Estimates, from a fitted model

Columns: ML-estimated formation enthalpy [eV/atom]; ML-estimated atomic volume [Å³]; ML-estimated elastic modulus [GPa]
RbCuBr3 | -1.14 29.4 18.9
Ga2SiO5 | -2.61 11.00 202
Hg7.5As4F0.2Cl5.8 | -0.48 25.5 31.3
La3Ti6Cl4O8 | -2.92 15.58 115
Tm2Se2.33Te0.67 | -1.93 28.1 69
SmHo | -0.05 31.9 54
Sr2Nb2Se4O15 | -2.01 14.74 81
Cs2AsBr6 [No. 225] | -1.20 34.4 16.0
EuSeI | -1.79 32.4 36.8
BeSeO4 | -1.54 12.44 67
NiH6SO7 | -1.24 8.62 60
RbNi10 | 0.02 13.04 154
VBiSe2S | -0.62 22.4 64
K3Ho3Sb4 | -0.90 33.9 45.1
SbH2N | 0.08 14.43 23.4
Pb2AlI7 | -0.67 41.4 15.6
NMn2Ge4 | -0.13 14.91 148
Te0.7Se0.3 | -0.03 31.0 39.0
Ba2Li3Mn3Co4As7 | -0.60 18.74 92
BaPdF6 | -2.55 14.28 55
Nb0.94V0.06N1.06 | -1.17 10.62 420
Pd2Se | -0.25 16.39 86
TlCuS0.92Se0.08 | -0.31 21.4 40.4
Ba2MnSO6 | -2.59 14.20 103
Ti3Ag2O7 | -2.48 12.04 112
KBi | -0.44 39.1 20.7
SiMo2H4O10 | -1.82 11.50 53
Li3Co | 0.09 15.79 25.2
Gd2ScSCl7 | -2.50 24.2 45.9
SmBi2 | -0.76 29.8 63
Cd17Bi2 [No. 166] | -0.01 23.0 30.9
Zr2Cr | -0.04 19.24 80